Learned estimates of DFT results (not calculations).

We ran ML-HSE06 + spin-orbit coupling on the AlAs–ZnS0.3125Se0.5Te0.1875 heterointerface, strained to InP (001) (remark: this method failed a lab check) and found that its ΔE_c (ZnS0.3125Se0.5Te0.1875 relative to AlAs) is -0.14 eV. When the Ce5GeTi4(101) surface in C2/m is calculated with ML-r2SCAN, the E_vac − E_F is 3.15 eV.